Estimates, from a fitted model

For each compound: ML-estimated band-gap energy [eV]; ML-estimated Debye temperature Θ_D [K]; ML-estimated bulk modulus [gigapascals]; ML-estimated volume per atom [Å³]
Mn₀.₂Zn₀.₈GeN₂: 2.83, 539, 170, 11.92
Al0.02Cd0.95Sb0.05O0.98: 2.68, 318, 136, 13.65
KSiAsS₅: 2.65, 231, 18.1, 25.1
MnFe₃Sb₈O₁₆: 1.99, 264, 50, 15.58
CaSrGeS4: 3.28, 285, 40.6, 24.5
Sr3GeP2Se8: 1.88, 208, 34.3, 26.9
Cs₀.₉₆K₀.₀₄YCdSe₃: 2.54, 171, 25.0, 31.0
Cl8Te9: 1.65, 144, 15.2, 31.1
Ti3Ni2O8: 2.46, 595, 179, 10.37
Cs₂AgBi(ICl₂)₂: 2.42, 141, 23.9, 35.4
Ag₃In₃Ge₇S₂₀: 2.36, 236, 35.8, 22.4
Zn₀.₇₆Cd₀.₂₄Te: 2.00, 205, 47.2, 29.3
Rb₂Pd₀.₉₆Hg₀.₀₄Br₆: 1.55, 131, 15.2, 31.3
K0.85Rb0.15NbSe2O7: 3.95, 299, 29.7, 15.72
Li₄Ga₂Cu₃S₈: 2.39, 346, 60, 18.30
Bi₁.₉₂Nb₀.₀₈S₂O: 1.00, 195, 57, 21.9